Predictions of a model fitted to DFT for known or invented materials (not first-principles results)

Calculations on In0.5Ga0.5As/AlAs0.125Sb0.875 on InP(001) with ML-HSE06+SOC (remark: this method failed a lab check) yield a CBM of the second layer relative to the first layer of 0.86 eV.
With ML-r2SCAN, we obtain for the (001) C₈H₉NS surface (space group P2₁/c) a surface formation energy of 0.06 J/m^2.
Calculations on the (011̄5) Ca₂SnSiO₆ surface (space group R3) with ML-r2SCAN yield a surface formation energy of 1.17 J/m^2.
With ML-r2SCAN, we obtain for ScMn2Ni9 (space group P4/mmm) a ħω_p of 4.16 eV.
Calculations on an O-on-Cl antisite in ErMoO₄Cl (space group C2/m) with ML-r2SCAN with HSE06 band edges (remark: further charges may be stable; 4f levels left out) yield a charge-state transition level (0/+) referenced to the VBM of 1.51 eV.
With ML-r2SCAN+rVV10, we obtain for Bi₄Se₅S (space group C2/m) a formation energy from the elements of -0.38 eV atom⁻¹.
Calculations on the H vacancy in Cs₂H₂As₂O₇ (space group C2/c) with ML-DD-RSH-CAM (remark: further charges may be stable) yield a charge-state transition level (−/0) referenced to the VBM of 4.06 eV.
With ML-r2SCAN+rVV10 with HSE06 band edges, we obtain for P6₃/mmc BN(0001) contacted by Pm3̄m ScPt(110) (remark: this method failed a lab check) a barrier height Φ_Bn of 1.83 eV.
With ML-r2SCAN+rVV10, we obtain for an Al(111)/Ni₂B(112) stack (remark: this method failed a lab check) a work of separation (WoS) of 3.58 J/m^2.
With ML-r2SCAN+rVV10, we obtain for Ag2BrCl5 (space group Amm2) an effective mass of a hole (m*_h) of 1.01 m0.
Calculations on a Cu₃Ga electrode on a-ZrO₂ with ML-r2SCAN (remark: a learned potential made the glass; this method failed a lab check) yield an eWF of 4.08 eV.
With ML-r2SCAN, we obtain for amorphous Hf62Zn22La16 oxide (remark: a learned potential made the glass) a static relative permittivity ε_r of 19.6.
With ML-r2SCAN+rVV10, we obtain for the PtBr₂ homobilayer (remark: this method failed a lab check) an interlayer separation energy of 0.270 J/m^2.
Calculations on Cs5SnO4F2 (space group Amm2) with ML-r2SCAN+rVV10 yield a conduction-band effective mass of 7.4 m0.
Calculations on Gd₃Os (space group Pnma) with ML-r2SCAN yield a K_0 of 60 GPa.
Calculations on WPt₂Al₄ (space group R3̄m) with ML-PBEsol yield a predicted band gap of 0.00 eV.